However they are worded, all statements below give machine-learned estimates of the named method's results, not calculations or measurements. Some random noise has been added.

Property: binding energy (positive if they attract) (between neutral defects); system: a defect pair of In-site B and P-site Cl in zinc-blende InP; ML-estimated HSE06 value: about 0.49 eV.
ML-estimated HSE06 binding energy (positive if they attract) (between neutral defects) for a defect pair of an Au-on-Si substitution and a Ni-on-Hf substitution in zircon-type hafnium silicate: about 0.8 eV.
Question: For a vacancy of Ga next to Br on Sb's site in zinc-blende GaSb (F-43m), what is the pairing energy (neutral defects, > 0 is attractive) in ML-estimated HSE06? Answer: 1.6 eV.
ML-estimated HSE06 puts the association energy for neutral pair from neutral constituents (energy released on pairing) for a tantalum interstitial defect neighboring an oxygen monovacancy in rutile tin dioxide at about 0.9 eV.
In ML-estimated HSE06, the binding energy E_b (> 0 is attractive) for neutral pair from neutral constituents associated with Y on Si's site next to interstitial vanadium in 3C-SiC (F-43m) is 2.66 eV.
Using ML-estimated HSE06, we find that the complex binding energy (isolated defects minus complex) for neutral defects for a defect pair of antimony incorporated on the oxygen sublattice and palladium in an interstitial position in zircon-type HfSiO<sub>4</sub> is about 5.00 eV.
The value we adopt for the ML-estimated HSE06 binding energy for neutral pair from neutral constituents (energy released on pairing) of the C_i–P_S complex in 2H-WS2 is 0.8 eV.
System: a vacancy of S next to Na on Zn's site in zinc-blende ZnS (F-43m); functional: ML-estimated HSE06; binding energy (positive if they attract) (between neutral defects): 4.07 eV.
The ML-estimated HSE06 value of the neutral-pair binding energy (positive when the pair is more stable than its separate neutral parts) for one gold atom in place of a host Mo atom in the first coordination shell of the manganese adatom in single-layer MoS$_2$ is 4.5 eV.
[ML-estimated HSE06] The E<sub>bind</sub> (neutral defects, > 0 is attractive) for a pair made of a P-for-O substitution and the Pd interstitial in anatase TiO<sub>2</sub> (I4<sub>1</sub>/amd, tetragonal) is about 2.60 eV.
The binding energy of the complex (neutral pair from neutral constituents, > 0 is attractive) for the Hf–Ni complex (Hfᵢ–Niᵢ) in zinc-blende indium monophosphide (F4̄3m, no. 216), according to ML-estimated HSE06, is 0.8 eV.
Note that the ML-estimated HSE06 pair binding energy (neutral defects, isolated defects minus complex) for the H–Si complex (H_i–Si_S) in 2H-WS2 is 1.99 eV.
The ML-estimated HSE06 number for the pair binding energy (neutral defects, energy released on pairing) of Te on Se's site next to interstitial Hf in zinc-blende ZnSe (F-43m) is 0.66 eV.
Next is Ca on Cd's site next to interstitial Ti in zinc-blende CdTe (F-43m), where ML-estimated HSE06 puts the binding energy (neutral defects, energy released on pairing) at 0.49 eV.
Property: pairing energy for neutral pair from neutral constituents (> 0 is attractive); system: the Cu_i–Ni_B center in cubic boron monoarsenide; ML-estimated HSE06 value: 1.0 eV.
The ML-estimated HSE06 binding energy (cost of moving the two defects far apart, all species neutral) for the product of an adsorbed iron atom falling into an empty S lattice site in single-layer MoS$_2$ is about 2.4 eV.
Evaluating the Eb (neutral pair from neutral constituents, isolated defects minus complex) for P on N's site next to interstitial Cr in wurtzite GaN (P63mc) with ML-estimated HSE06 gives 1.28 eV.
